GaAs/Si0.40625Ge0.5625Sn0.03125 on Si0.5Ge0.5(001) by ML-HSE06 with spin–orbit coupling (remark: this method failed a lab check) -> conduction-band offset (Si0.40625Ge0.5625Sn0.03125 minus GaAs) -0.1 eV
In0.125Al0.4375Ga0.4375Sb/In0.8125Ga0.1875As0.8125Sb0.1875 heterojunction, pseudomorphic on ZnTe(001) by ML-HSE06 with spin–orbit coupling (remark: this method failed a lab check) -> conduction-band offset (In0.8125Ga0.1875As0.8125Sb0.1875 minus In0.125Al0.4375Ga0.4375Sb) -1.2 eV
Zn0.25Cd0.5625Mg0.1875Se/GaAs on In0.4375Al0.5625P(001) by ML-HSE06 with spin–orbit coupling (remark: this method failed a lab check) -> conduction-band offset (GaAs minus Zn0.25Cd0.5625Mg0.1875Se) 0.3 eV
zinc sulfide/Zn0.6875Mg0.3125S0.5625Se0.4375 heterojunction, pseudomorphic on GaAs(110) by ML-HSE06 with spin–orbit coupling (remark: this method failed a lab check) -> conduction-band offset (Zn0.6875Mg0.3125S0.5625Se0.4375 minus ZnS) 0.1 eV
Si0.09375Ge0.90625/Al0.125Ga0.875As0.375Sb0.625 heterojunction, pseudomorphic on MgS(110) by ML-HSE06 with spin–orbit coupling (remark: this method failed a lab check) -> conduction-band offset (Al0.125Ga0.875As0.375Sb0.625 minus Si0.09375Ge0.90625) 0.1 eV
In0.625Al0.375As/Al0.5Ga0.5As0.5625Sb0.4375 on GaSb(001) by ML-HSE06 with spin–orbit coupling (remark: this method failed a lab check) -> conduction-band offset (Al0.5Ga0.5As0.5625Sb0.4375 minus In0.625Al0.375As) 0.5 eV
Zn0.4375Mg0.5625S0.3125Se0.6875/Al0.625Ga0.375As0.5625P0.4375 heterojunction, pseudomorphic on GaAs(001) by ML-HSE06 with spin–orbit coupling (remark: this method failed a lab check) -> conduction-band offset (Al0.625Ga0.375As0.5625P0.4375 minus Zn0.4375Mg0.5625S0.3125Se0.6875) 0.0 eV
Zn0.1875Cd0.0625Mg0.75Te/In0.5625Ga0.4375Sb on MgTe(110) by ML-HSE06 with spin–orbit coupling (remark: this method failed a lab check) -> conduction-band offset (In0.5625Ga0.4375Sb minus Zn0.1875Cd0.0625Mg0.75Te) -1.1 eV
ZnS0.1875Se0.8125/Al0.3125Ga0.6875As heterojunction, pseudomorphic on InP(001) by ML-HSE06 with spin–orbit coupling (remark: this method failed a lab check) -> conduction-band offset (Al0.3125Ga0.6875As minus ZnS0.1875Se0.8125) 0.0 eV
AlAs0.5Sb0.5/Ge0.9375Sn0.0625 heterojunction, pseudomorphic on InP(001) by ML-HSE06 with spin–orbit coupling (remark: this method failed a lab check) -> conduction-band offset (Ge0.9375Sn0.0625 minus AlAs0.5Sb0.5) -0.6 eV
In0.25Ga0.75As0.0625P0.9375/Al0.75Ga0.25As0.375P0.625 heterojunction, pseudomorphic on In0.25Al0.75As(001) by ML-HSE06 with spin–orbit coupling (remark: this method failed a lab check) -> conduction-band offset (Al0.75Ga0.25As0.375P0.625 minus In0.25Ga0.75As0.0625P0.9375) -0.2 eV
ZnTe/CdTe on MgTe(001) by ML-HSE06 with spin–orbit coupling (remark: this method failed a lab check) -> conduction-band offset (CdTe minus ZnTe) -0.4 eV
In0.75Ga0.25As/Si0.5Ge0.5 heterojunction, pseudomorphic on InP(001) by ML-HSE06 with spin–orbit coupling (remark: this method failed a lab check) -> conduction-band offset (Si0.5Ge0.5 minus In0.75Ga0.25As) 0.2 eV
cadmium telluride/Cd0.6875Mg0.3125Te heterojunction, pseudomorphic on InSb(110) by ML-HSE06 with spin–orbit coupling (remark: this method failed a lab check) -> conduction-band offset (Cd0.6875Mg0.3125Te minus CdTe) 0.3 eV
germanium/Si0.125Ge0.875 heterojunction, pseudomorphic on GaAs(110) by ML-HSE06 with spin–orbit coupling (remark: this method failed a lab check) -> conduction-band offset (Si0.125Ge0.875 minus Ge) 0.0 eV
In0.125Al0.125Ga0.75As/Al0.375Ga0.625P heterojunction, pseudomorphic on AlAs(001) by ML-HSE06 with spin–orbit coupling (remark: this method failed a lab check) -> conduction-band offset (Al0.375Ga0.625P minus In0.125Al0.125Ga0.75As) 0.0 eV
Al0.5Ga0.5Sb/In0.0625Ga0.9375Sb heterojunction, pseudomorphic on GaSb(110) by ML-HSE06 with spin–orbit coupling (remark: this method failed a lab check) -> conduction-band offset (In0.0625Ga0.9375Sb minus Al0.5Ga0.5Sb) -0.4 eV
gallium antimonide/In0.4375Al0.5625As0.625P0.375 heterojunction, pseudomorphic on InP(001) by ML-HSE06 with spin–orbit coupling (remark: this method failed a lab check) -> conduction-band offset (In0.4375Al0.5625As0.625P0.375 minus GaSb) -0.1 eV
GaAs0.125P0.875/silicon heterojunction, pseudomorphic on Si(001) by ML-HSE06 with spin–orbit coupling (remark: this method failed a lab check) -> conduction-band offset (Si minus GaAs0.125P0.875) -0.4 eV
In0.5625Al0.25Ga0.1875As/Al0.125Ga0.875As0.0625Sb0.9375 on Al0.125Ga0.875Sb(001) by ML-HSE06 with spin–orbit coupling (remark: this method failed a lab check) -> conduction-band offset (Al0.125Ga0.875As0.0625Sb0.9375 minus In0.5625Al0.25Ga0.1875As) 0.6 eV
InAs0.375P0.625/Zn0.8125Cd0.1875Te heterojunction, pseudomorphic on ZnTe(001) by ML-HSE06 with spin–orbit coupling (remark: this method failed a lab check) -> conduction-band offset (Zn0.8125Cd0.1875Te minus InAs0.375P0.625) 1.2 eV
In0.1875Al0.8125As0.9375Sb0.0625/GaAs0.875Sb0.125 heterojunction, pseudomorphic on GaSb(001) by ML-HSE06 with spin–orbit coupling (remark: this method failed a lab check) -> conduction-band offset (GaAs0.875Sb0.125 minus In0.1875Al0.8125As0.9375Sb0.0625) -0.7 eV
Al0.4375Ga0.5625N/In0.375Al0.625N on AlN(0001) by ML-HSE06 with spin–orbit coupling (remark: this method failed a lab check) -> conduction-band offset (In0.375Al0.625N minus Al0.4375Ga0.5625N) -1.0 eV
Cd0.4375Mg0.5625S0.9375Se0.0625/In0.875Ga0.125As0.3125P0.6875 heterojunction, pseudomorphic on InP(001) by ML-HSE06 with spin–orbit coupling (remark: this method failed a lab check) -> conduction-band offset (In0.875Ga0.125As0.3125P0.6875 minus Cd0.4375Mg0.5625S0.9375Se0.0625) -0.5 eV
gallium antimonide/In0.6875Al0.3125As0.125P0.875 heterojunction, pseudomorphic on GaSb(001) by ML-HSE06 with spin–orbit coupling (remark: this method failed a lab check) -> conduction-band offset (In0.6875Al0.3125As0.125P0.875 minus GaSb) -0.2 eV
In0.6875Al0.3125As0.875P0.125/Zn0.4375Mg0.5625S0.9375Te0.0625 heterojunction, pseudomorphic on Ge(110) by ML-HSE06 with spin–orbit coupling (remark: this method failed a lab check) -> conduction-band offset (Zn0.4375Mg0.5625S0.9375Te0.0625 minus In0.6875Al0.3125As0.875P0.125) 0.4 eV
In0.625Ga0.375As/In0.5Al0.5As heterojunction, pseudomorphic on GaAs(001) by ML-HSE06 with spin–orbit coupling (remark: this method failed a lab check) -> conduction-band offset (In0.5Al0.5As minus In0.625Ga0.375As) 0.6 eV
In0.8125Al0.1875P/Al0.6875Ga0.3125As on InP(001) by ML-HSE06 with spin–orbit coupling (remark: this method failed a lab check) -> conduction-band offset (Al0.6875Ga0.3125As minus In0.8125Al0.1875P) 0.2 eV
Zn0.125Cd0.875Se/Si0.90625Sn0.09375 on InP(110) by ML-HSE06 with spin–orbit coupling (remark: this method failed a lab check) -> conduction-band offset (Si0.90625Sn0.09375 minus Zn0.125Cd0.875Se) 0.1 eV
Al0.1875Ga0.8125N/In0.25Al0.6875Ga0.0625N heterojunction, pseudomorphic on GaN(0001) by ML-HSE06 with spin–orbit coupling (remark: this method failed a lab check) -> conduction-band offset (In0.25Al0.6875Ga0.0625N minus Al0.1875Ga0.8125N) -0.2 eV
In0.25Al0.75As0.4375P0.5625/GaAs0.375P0.625 heterojunction, pseudomorphic on GaP(001) by ML-HSE06 with spin–orbit coupling (remark: this method failed a lab check) -> conduction-band offset (GaAs0.375P0.625 minus In0.25Al0.75As0.4375P0.5625) 0.5 eV
InAs/In0.625Ga0.375Sb on In0.125Al0.875Sb(001) by ML-HSE06 with spin–orbit coupling (remark: this method failed a lab check) -> conduction-band offset (In0.625Ga0.375Sb minus InAs) 0.7 eV